Estimates from a network trained on simulations for known or invented materials

formula & space group & case & method & result \\
\hline
Mn$_{2}$Fe$_{4}$O$_{3}$F$_{9}$ & C2/m & - & ML-r2SCAN+U & predicted E$_{g}$ (direct) 1.49 eV \\
C6F13N3O2S & P-1 & - & ML-r2SCAN+rVV10 & predicted E$_{g}$ (direct) 3.85 eV \\
Rb$_{4}$ThTlSn$_{2}$Te$_{3}$Au$_{3}$ & I4/mmm & - & ML-r2SCAN+rVV10 & predicted direct band gap with SOC 0.60 eV \\
La$_{4}$Mg$_{3}$Hf & P4/mmm & - & ML-r2SCAN & bulk modulus divided by modulus of rigidity 1.76 \\
Ca$_{3}$WSb$_{4}$ & Immm & - & ML-r2SCAN & intensity reflection coefficient at 450 nm 40.5 % \\
LaRu$_{2}$P & Cmcm & - & ML-r2SCAN & largest on-site spin moment (sphere-integrated) 0.34 μB \\
C$_{13}$H$_{14}$FAsO$_{6}$ & P-1 & - & ML-r2SCAN+rVV10 shifted to the HSE06 gap & ideal solar cell efficiency for a 0.5 μm thick absorber with direct absorption only 0.1 % \\
Ac4Ti2GeS4O8 & P-1 & - & ML-r2SCAN+SOC & conduction band spin splitting parameter α$_{c}$ 0.0000 eV Å \\
MnSi$_{3}$ & Pmmn & - & ML-r2SCAN & largest on-site spin moment (sphere-integrated) 1.30 μB \\
ordered Ba$_{2.5}$Ca$_{2.5}$Bi$_{2}$Br$_{2}$O$_{9}$ & P6$_{3}$/mmc & at a temperature of 300 K & ML-r2SCAN & frequency at 50% cumulative lattice thermal conductivity 40.3 1/cm \\
Pd$_{2}$Pt$_{2}$Zn & Immm & - & ML-r2SCAN & Debye characteristic temperature 267 K \\
YZr$_{2}$MnNbZn$_{4}$ & P3m1 & - & ML-r2SCAN & density of states at the Fermi energy 0.510 per eV per atom \\
BaInAs$_{2}$ & I4/mmm & - & ML-r2SCAN+rVV10 & elastic constant C$_{44}$ 23.7 GPa \\
ordered CsBeAs$_{0.5}$P$_{0.5}$ & Cm & - & ML-r2SCAN+rVV10 & hole effective mass along the c axis 4.1 mₑ \\
SrO$_{3}$(131) surface & Aea2 & - & ML-r2SCAN & predicted surface band gap 2.80 eV \\
Zn$_{2}$YCu$_{2}$FeO$_{7}$ & Ima2 & - & ML-r2SCAN+U & elastic modulus (E) 155 GPa \\